{"compound": "Pm-3m NdHg(100) on Pm-3m TlCl(110), fit 3", "method": "ML-r2SCAN+rVV10 with HSE06 band edges", "remark": "this method failed a lab check; 4f levels left out", "electron barrier [eV]": -0.10}
{"compound": "Pt(111) [Fm-3m] on Bi12GeO20(100) [I23]", "method": "ML-r2SCAN+rVV10 with HSE06 band edges", "remark": "this method failed a lab check", "electron barrier [eV]": 1.45}
{"compound": "Pnma Ir2Si(010) on C2/c GdNbO4(110)", "method": "ML-r2SCAN+rVV10 with HSE06 band edges", "remark": "this method failed a lab check; 4f levels left out", "electron barrier [eV]": 2.12}
{"compound": "FeCo(110) [Pm-3m] on IrF3(0001) [R-3c]", "method": "ML-r2SCAN+rVV10 with HSE06 band edges", "remark": "this method failed a lab check", "electron barrier [eV]": 2.10}
{"compound": "TaSi2(0001) [P6422] on CuPN2(100) [I-42d]", "method": "ML-r2SCAN+rVV10 with HSE06 band edges", "remark": "this method failed a lab check", "electron barrier [eV]": 2.06}
{"compound": "NbN(100) [Fm-3m] on ZnGeAs2(101) [I-42d], lattice match 2", "method": "ML-r2SCAN+rVV10 with HSE06 band edges", "remark": "this method failed a lab check", "electron barrier [eV]": 0.75}
{"compound": "Pd5B2(100) [C2/c] on ZnSiO3(010) [C2/c]", "method": "ML-r2SCAN+rVV10 with HSE06 band edges", "remark": "this method failed a lab check", "electron barrier [eV]": 1.96}
{"compound": "LaCu2(10-10) [P6/mmm] on AlInAs2(112) [P-4m2] [zincblende (110)], lattice match 2", "method": "ML-r2SCAN+rVV10 with HSE06 band edges", "remark": "this method failed a lab check", "electron barrier [eV]": 0.52}
{"compound": "LaRh(010) [Cmcm] on CaCN2(01-12) [R-3m]", "method": "ML-r2SCAN+rVV10 with HSE06 band edges", "remark": "this method failed a lab check", "electron barrier [eV]": 1.60}
{"compound": "Ag(110) [Fm-3m] on Ba3V2O8(0001) [R-3m]", "method": "ML-r2SCAN+rVV10 with HSE06 band edges", "remark": "this method failed a lab check", "electron barrier [eV]": 1.96}
{"compound": "Hf5Ge3(10-10) [P63/mcm] on GeTe(111) [Fm-3m]", "method": "ML-r2SCAN+rVV10 with HSE06 band edges", "remark": "this method failed a lab check", "electron barrier [eV]": 0.17}
{"compound": "AuSn(10-10) [P63/mmc] on BiOCl(001) [P4/nmm], lattice match 2", "method": "ML-r2SCAN+rVV10 with HSE06 band edges", "remark": "this method failed a lab check", "electron barrier [eV]": -0.28}
{"compound": "P6/mmm SrPd5(10-10) on Cmm2 V2MoO8(010)", "method": "ML-r2SCAN+rVV10 with HSE06 band edges", "remark": "this method failed a lab check", "electron barrier [eV]": -0.18}
{"compound": "YbIn(110) [Pm-3m] on LaSb5O12(10-14) [R-3m]", "method": "ML-r2SCAN+rVV10 with HSE06 band edges", "remark": "this method failed a lab check", "electron barrier [eV]": 0.78}
{"compound": "W5Si3(100) [I4/mcm] on Rb2PbCl6(100) [Fm-3m]", "method": "ML-r2SCAN+rVV10 with HSE06 band edges", "remark": "this method failed a lab check", "electron barrier [eV]": 0.21}
{"compound": "Pm-3m CoGa(110) on P-4m2 AlInP2(100) [zincblende (110)]", "method": "ML-r2SCAN+rVV10 with HSE06 band edges", "remark": "this method failed a lab check", "electron barrier [eV]": 0.72}
{"compound": "P42/mnm RuO2(100) on P-3m1 CaMg2Sb2(10-11)", "method": "ML-r2SCAN+rVV10 with HSE06 band edges", "remark": "this method failed a lab check", "electron barrier [eV]": 1.21}
{"compound": "Pm-3m TmTl(100) on Pnma YF3(010)", "method": "ML-r2SCAN+rVV10 with HSE06 band edges", "remark": "this method failed a lab check; 4f levels left out", "electron barrier [eV]": 2.22}
{"compound": "TiSi2(021) [Cmcm] on PbClF(001) [P4/nmm]", "method": "ML-r2SCAN+rVV10 with HSE06 band edges", "remark": "this method failed a lab check", "electron barrier [eV]": 1.08}
{"compound": "P3112 V6C5(0001) on C2/m GaTe(20-1)", "method": "ML-r2SCAN+rVV10 with HSE06 band edges", "remark": "this method failed a lab check", "electron barrier [eV]": 0.93}
{"compound": "Cmc21 WP2(111) on P63mc CdSe(10-10)", "method": "ML-r2SCAN+rVV10 with HSE06 band edges", "remark": "this method failed a lab check", "electron barrier [eV]": 0.15}
{"compound": "Fe(100) [Im-3m] on BN(0001) [P63/mmc]", "method": "ML-r2SCAN+rVV10 with HSE06 band edges", "remark": "this method failed a lab check", "electron barrier [eV]": 1.83}
{"compound": "YB2(11-20) [P6/mmm] on Sb2S3(100) [Pnma]", "method": "ML-r2SCAN+rVV10 with HSE06 band edges", "remark": "this method failed a lab check", "electron barrier [eV]": 0.57}
{"compound": "Cu(111) [Fm-3m] on Ga2AsP(001) [P-4m2] [zincblende (100)]", "method": "ML-r2SCAN+rVV10 with HSE06 band edges", "remark": "this method failed a lab check", "electron barrier [eV]": 1.14}